a-GaSbSeS (atomic ratio Ga:Sb:Se:S = 7:12:40:41) by ML-r2SCAN+rVV10 (remark: a learned potential made the glass) => density 3.81 g/cm³
AcSn (space group Cmcm), (043) surface by ML-r2SCAN+rVV10 => surface energy 0.85 J/m²
a-Al–B–O–N (32.9 at.% Al, 12.2 at.% B, 29.7 at.% O and 25.3 at.% N) by ML-DFT-r2SCAN (remark: a learned potential made the glass) => static dielectric constant 8.3
LiNb₂Zn₁₆ (space group R3m, No. 160) by ML-r2SCAN+rVV10 => bulk modulus 114 GPa
CoMoO₃(TeO₄) (space group Pbcm, No. 57) by ML-r2SCAN+U+rVV10 => predicted band gap 2.48 eV
Na₅Y₂Bi₂AuS₉ (space group P1̄, No. 2), Na-site vacancy (VNa) by ML-DFT-HSE06 (remark: further charges may be stable) => transition level above valence band (0/-1) 0.13 eV
a-Si–Ca–O (30.1 at.% Si, 4.9 at.% Ca and 65 at.% O) by ML-r2SCAN+rVV10 (remark: a learned potential made the glass) => density 2.38 g/cm³
Cs₂TcBr₆ (space group Fm3̄m, No. 225) by ML-r2SCAN+rVV10 => hole mass 2.53 m_e
largely disordered TiZr on Al₂O₃ by ML-DFT-r2SCAN (remark: a learned potential made the glass; this method failed a lab check) => effective work function 3.59 eV
two-layer US₂I₂ slab by ML-r2SCAN+rVV10 (remark: this method failed a lab check) => work of separation 0.214 J/m²
AgAlO₂ (space group R3̄m, No. 166), N on the O site (NO) by an ML model of the study of a defect (r2SCAN, against HSE06's band edges) (remark: further charges may be stable) => defect's formation energy in mid-gap, under the growth that favours it 5.09 eV
Ra8Sr2Mg2Al2OsTa2W3O30 (space group Immm) by ML-r2SCAN+U => electronic permittivity 5.42